These calculated values have been blurred a little, so none is exact

With approximate HSE06, we obtain for a nearest-neighbor pair of substitutional gallium on the zirconium sublattice and substitutional chlorine on the oxygen sublattice in m-ZrO2 a binding energy (positive if they attract) (between neutral defects) of 5.54 eV. With approximate HSE06, we obtain for a vacant Zr site immediately neighbouring F substituting for O in HfZrO4 (space group Pc) (an ordered alloy) (remark: F_O–v_Zr(+1) can rearrange into a lower defect; the host may rearrange around F_O–v_Zr(+1); F_O–v_Zr can rearrange into a lower defect; v_Zr(0) can rearrange into a lower defect; the host may rearrange around v_Zr(0); v_Zr can rearrange into a lower defect) a binding energy (positive if they attract) (F_O(+1) + v_Zr(0) → F_O–v_Zr(+1)) of 0.25 eV. Calculations on the S_N-N_i pair in wurtzite AlN with approximate HSE06 yield a complex binding energy, S_N(+1) + N_i(-1) → S_N–N_i(0) of 1.2 eV. With approximate HSE06, we obtain for Al on B's site next to C on B's site in h-BN (remark: some electrons of Al_B–C_B(-2) may be the host's own; the host may rearrange around Al_B–C_B(-2); some electrons of Al_B(-2) may be the host's own) a fixed-charge binding energy for Al_B(-2) + C_B(0) → Al_B–C_B(-2) of 0.11 eV. With approximate HSE06, we obtain for a Cu atom at an interstitial site beside Sr replacing a Hf atom in monoclinic HfO2 (remark: the host may rearrange around Sr_Hf(0)) an energy gain upon Sr_Hf(0) + Cu_i(+2) → Sr_Hf–Cu_i(+2) of 0.27 eV. Calculations on a Ca atom occupying an Al site paired with Zn substituting for Al in α-Al2O3 with approximate HSE06 (remark: the host may rearrange around Ca_Al–Zn_Al(+2)) yield a complex binding energy for total charge +2 of 0.72 eV. Calculations on substitutional Si on the C site in the first coordination shell of the F interstitial in 4H-SiC (space group P63mc) with approximate HSE06 yield a binding energy (positive if they attract) (between neutral defects) of 1.17 eV. With approximate HSE06, we obtain for the Cr interstitial as a nearest neighbour of substitutional Zn on the Si site in silicon a fixed-charge binding energy for Zn_Si(-2) + Cr_i(+1) → Zn_Si–Cr_i(-1) of 1.07 eV.